# ML estimates

| compound | space group | method | ε_2 at 1.25 eV excluding the intraband (Drude) term |
|---|---|---|---|
| Ba2Au6GeSi | C2/m | ML-r²SCAN | 25 |